Estimated by a model fitted to DFT

| crystal | method | remark | result |
|---|---|---|---|
| orthorhombic SrZnO$_{2}$(001) on top of monoclinic ScAl$_{3}$N$_{4}$(010) [wurtzite (11-20)] | ML-r2SCAN+rVV10 | - | ideal work of separation (W$_{sep}$) 1.78 J m⁻² |
| CsCl-type SmRh(110) on top of rhombohedral InF$_{3}$(0001) | ML-r2SCAN+rVV10 | this method failed a lab check: work of separation | ideal work of separation (W$_{sep}$) 2.4 J m⁻² |
| fcc Rh(100) on top of hexagonal Sm(0001) | ML-r2SCAN+rVV10 | - | ideal work of separation (W$_{sep}$) 4.69 J m⁻² |
| hexagonal NbAu$_{2}$(11$\bar{2}$0) on top of cubic CdSe(100) | ML-r2SCAN+rVV10 | this method failed a lab check: work of separation | ideal work of separation (W$_{sep}$) 2.02 J m⁻² |
| hexagonal LaGa$_{2}$(10$\bar{1}$2) on top of cubic Nb$_{3}$Pt(110) | ML-r2SCAN+rVV10 | - | ideal work of separation (W$_{sep}$) 3.18 J m⁻² |
| rock-salt GdSb(100) on top of trigonal TiSe$_{2}$(0001) | ML-r2SCAN+rVV10 | - | ideal work of separation (W$_{sep}$) 1.22 J m⁻² |
| orthorhombic Ag$_{3}$Sn(100) on top of hexagonal Nb$_{2}$AlC(0001) | ML-r2SCAN+rVV10 | - | ideal work of separation (W$_{sep}$) 3.66 J m⁻² |
| hexagonal Ti$_{2}$AlC(0001) on top of orthorhombic PdSi(011) | ML-r2SCAN+rVV10 | - | ideal work of separation (W$_{sep}$) 3.95 J m⁻² |
| hexagonal Ti$_{2}$GaC(0001) on top of rhombohedral RbTmO$_{2}$(10$\bar{1}$4) | ML-r2SCAN+rVV10 | this method failed a lab check: work of separation | ideal work of separation (W$_{sep}$) 1.89 J m⁻² |
| cubic ZrRu(100) on top of hexagonal Cr$_{2}$AlC(0001) | ML-r2SCAN+rVV10 | - | ideal work of separation (W$_{sep}$) 4.91 J m⁻² |
| rock-salt GdSb(100) on top of orthorhombic Nb$_{2}$B$_{3}$(111) | ML-r2SCAN+rVV10 | - | ideal work of separation (W$_{sep}$) 2.18 J m⁻² |
| β-W(100) on top of orthorhombic Ag$_{2}$SiO$_{3}$(001) | ML-r2SCAN+rVV10 | this method failed a lab check: work of separation | ideal work of separation (W$_{sep}$) 3.2 J m⁻² |
| Cr(110) in contact with Al$_{2}$O$_{3}$(100) (β-gallia type) | ML-r2SCAN+rVV10 | this method failed a lab check: a work of adhesion's change between two substrates | separation work 0.8 J m⁻² |
| bcc Nb(100) on top of hexagonal Pm(0001) | ML-r2SCAN+rVV10 | - | ideal work of separation (W$_{sep}$) 2.9 J m⁻² |
| rhombohedral LaCuO$_{3}$(11$\bar{2}$0) on top of orthorhombic Pd$_{3}$S(001) | ML-r2SCAN+rVV10 | - | ideal work of separation (W$_{sep}$) 1.82 J m⁻² |
| tetragonal ZrO$_{2}$(100) on top of tetragonal CaMoO$_{4}$(001) | ML-r2SCAN+rVV10 | - | ideal work of separation (W$_{sep}$) 0.76 J m⁻² |